Surrogate-model predictions for materials that may not exist (not first-principles results).

ML-r²SCAN predicts that CaNd2Al10O19 (C2, monoclinic) has a static permittivity of 12.4.
ML-r2SCAN and HSE06 predicts that RbLiScF5 (P-1, triclinic) has a static permittivity of 6.8.
ML-r2SCANh gives KAg7H8I16 (P1) a static permittivity of 9.0.
ML-r²SCAN predicts that YAgSeS (P1, triclinic) has a static permittivity of 16.7.
ML-r2SCAN+U, with HSE06's ε∞ gives LiAl2Mo3O8 (R-3m, rhombohedral) a static permittivity of 9.6.
ML-r2SCAN and HSE06 gives RbFe2Se3 (Cmcm) a static permittivity of 9.6.
ML-HSE06 predicts that Y2HPO2 (Cmcm, orthorhombic) has a static permittivity of 16.5.
ML-r2SCAN and r2SCAN+rVV10 gives ZnGe6H2O4N2·2H2O (P-1, triclinic) a static permittivity of 6.19.
ML-r2SCAN and r2SCAN+rVV10 gives TaIn2Ag3Bi2S10 (P-1, triclinic) a static permittivity of 34.6.
ML-r2SCAN and r2SCAN+rVV10 predicts that WMoN4H4 (P-6m2, hexagonal) has a static permittivity of 9.5.
ML-r²SCAN predicts that K2LaLuW4O16 (Cc, monoclinic) has a static permittivity of 16.7.
ML-r²SCAN predicts that La2BeO4 (P2/c) has a static permittivity of 26.1.
ML-r2SCAN+U and HSE06 gives Na2Ca6Mn8H3Si15BO45 (P1, triclinic) a static permittivity of 8.8.
ML-r2SCAN+U, with HSE06's ε∞ predicts that Tl5BiTe5O16 (P-1, triclinic) has a static permittivity of 24.9.
ML-r²SCAN predicts that YAsO4 (P4mm, tetragonal) has a static permittivity of 10.8.
ML-r2SCAN0 predicts that KNaGdTaO5 (P4/nmm) has a static permittivity of 11.5.
ML-r2SCAN+U and HSE06 gives GeRu2O7 (C2/c, monoclinic) a static permittivity of 29.4.
ML-r²SCAN predicts that BaSiS3 (P21/c) has a static permittivity of 10.5.
ML-r2SCANh gives Ba4In2GeSb2Se11 (P21, monoclinic) a static permittivity of 17.9.
ML-r2SCAN and r2SCAN+rVV10 predicts that K3ScTe3 (C2/m, monoclinic) has a static permittivity of 7.2.
ML-r2SCAN+U and HSE06 predicts that Mg3V2O8 (Cmc21, orthorhombic) has a static permittivity of 8.5.
ML-r²SCAN predicts that Er2Si3SN2O5 (Pbcm, orthorhombic) has a static permittivity of 11.7.
ML-r2SCAN and HSE06 predicts that BaLuHO2 (Imma, orthorhombic) has a static permittivity of 18.3.
ML-r²SCAN predicts that Li2HPO3·H2O (P21/c, monoclinic) has a static permittivity of 4.96.
ML-r²SCAN gives Zn2WO5 (C2) a static permittivity of 17.8.
ML-HSE06 predicts that C16H12K2O6 (Pmmm, orthorhombic) has a static permittivity of 3.98.
ML-r²SCAN gives Ga2SiO5 (Pnma) a static permittivity of 9.0.
ML-r2SCAN+U gives Ca2SiO4 (Pnma) a static permittivity of 7.5.
ML-r2SCAN and PBEsol+U predicts that Li2CoGeS4 (Pc) has a static permittivity of 7.9.
ML-r2SCAN and r2SCAN+rVV10 predicts that NaMg4As3 (R-3m) has a static permittivity of 16.8.
ML-PBEsol predicts that SrLa4Ti4O15 (P-3c1, trigonal) has a static permittivity of 95.
ML-r2SCAN and HSE06 predicts that BaFeO2 (Cmce, orthorhombic) has a static permittivity of 16.1.